These notes report only estimates from a machine-learned model of what the named methods would give, not calculations or measurements. Some random noise has been added.

The short answer is that the estimated HSE06 binding energy of the added interstitial for the Ru_i defect trapped by the CV complex in Si (remark: all defects neutral) is 4.72 eV.
For a complex of one vacancy and four As on adjoining lattice sites in silicon with vanadium at an interstitial site attached, the estimated HSE06 trap binding energy (last interstitial only, all species neutral, positive if trapped) is 1.3 eV.
For the defect-pair binding energy of a pair of adjacent defects in germanium comprising H on the Ge sublattice and an interstitial Fe atom (remark: all defects neutral), estimated HSE06 yields 2.9 eV.
Turning to a cluster of one Sb and three Te substituted next to a vacancy in Si (Fd-3m), the estimated HSE06 total binding energy (energy released on assembling the neutral cluster from isolated neutral defects) amounts to about 10.10 eV.
[estimated HSE06] The interstitial detachment energy (cost of moving the added interstitial far from the cluster, all species neutral) for a dopant-vacancy complex of composition B2V in germanium after capturing a single Hf interstitial is 4.5 eV.
The pair binding strength (energy by which the neutral pair lies below its separate neutral constituents) obtained with estimated HSE06 for SiGe, ordered as zinc blende (the real alloy is random) containing a single C interstitial and a single Sb atom replacing Ge as nearest neighbours is 1.0 eV.
Turning to the dopant-decorated vacancy NIn3V in germanium, the estimated HSE06 total binding energy (neutral cluster relative to all its separate neutral parts, positive if bound) amounts to 4.5 eV.
When one Pd atom in place of a host Ge atom and substitutional N on the Ge site side by side in SiGe, ordered as zinc blende (the real alloy is random) is treated with estimated HSE06, the neutral binding energy (referenced to the two isolated neutral defects, positive if pairing is favoured) is about 1.2 eV.
Property: neutral binding energy (referenced to the two isolated neutral defects, positive if pairing is favoured); system: the Se-on-Si substitution immediately neighbouring a single O interstitial in Si (Fd-3m); estimated HSE06 value: 0.8 eV.
For a system consisting of substitutional Cr on the Si site with an interstitial Cu atom as its nearest neighbour in SiGe, ordered as zinc blende (the real alloy is random) (remark: all defects neutral), the estimated HSE06 defect-defect binding energy is 1.88 eV.
The estimated HSE06 binding energy (cost of moving the two defects far apart, all species neutral) for the nearest-neighbour pair of a single Ni atom replacing Si and Mo occupying one Si site in Si is 0.5 eV.
The estimated HSE06 full dissociation energy (cost of separating the cluster into a vacancy and individual dopants, all neutral) for the Te2V cluster in germanium is 4.6 eV.
Going by estimated HSE06, the trapping energy (energy released when the neutral cluster binds one more neutral interstitial) for the defect in Si (Fd-3m) made by adding Mo at an interstitial site to a monovacancy with four Se substituted in its first shell should be 0.64 eV.
In the estimated HSE06 description of Cu on the Ge sublattice paired with one Sb atom in place of a host Ge atom at nearest-neighbour distance in SiGe, ordered as zinc blende (the real alloy is random), the neutral complex binding energy is 1.2 eV.
With estimated HSE06, the neutral complex binding energy for the 1NN complex of the Ca-on-Ge substitution with the Mn_i defect in SiGe (F-43m) is 2.48 eV.
In the case of Sr at a site normally held by Ge in the first coordination shell of the Ag interstitial in germanium, the neutral-pair binding energy from estimated HSE06 is 2.1 eV.
As for the complex formed when an interstitial Ti atom joins the N2V complex in Ge, the sequential binding energy (energy with which the preformed neutral cluster holds one further neutral interstitial) with estimated HSE06 comes out at about 4.0 eV.
